# ML estimates for possibly hypothetical materials (not calculations)

formula & space group & method & bulk modulus B$_0$ [GPa] \\
\hline
PtCuAuZn & Pmmm & ML-r2SCAN & 179 \\
K$_3$Y$_{17}$Np$_2$FeRe$_6$O$_{43}$ & P$\bar{1}$, No. 2 & ML-r2SCAN+U & 143 \\
ordered Ac$_2$Gd$_2$Si$_{0.5}$Ge$_{0.5}$O$_8$ & P2$_1$/c, No. 14 & ML-r2SCAN & 125 \\
AlMo$_5$O$_9$ & P3m1, No. 156 & ML-r2SCAN+U & 185 \\
AgCu$_3$ & Pmmn, No. 59 & ML-r2SCAN & 139 \\
K$_2$ZrTeS$_2$ & Cmcm, No. 63 & ML-r2SCAN+rVV10 & 28.6 \\
Zr$_7$Co$_8$Si$_{14}$B & P$\bar{4}$3m, No. 215 & ML-r2SCAN & 180 \\
SmLuO$_2$(O$_2$) & Cm, No. 8 & ML-r2SCAN+U & 158 \\